Estimated by a model fitted to DFT

* monoclinic HfO2, sulfur replacing an oxygen atom paired with yttrium substituting for hafnium: ML-estimated HSE06 equilibrium binding energy at the conduction band's bottom 0.11 eV
* HfZrO4 [Pc], nearest-neighbor pair of an oxygen atom at an interstitial site and a zirconium vacancy, an ordered alloy: estimated HSE06 (remark: shallow levels aren't counted) thermodynamic -2/-4 level above the valence band 2.28 eV
* 4H-SiC, Ga on the C sublattice adjacent to N at an interstitial site: ML-predicted HSE06 (remark: shallow levels aren't counted) 0/-1 thermodynamic level below the CBM 0.85 eV
* zinc-blende GaAs [F-43m], complex of hafnium in place of one gallium atom and an extra, interstitial manganese atom: estimated HSE06 (remark: shallow levels aren't counted) location of ε(+2/+1) above the valence band edge 0.57 eV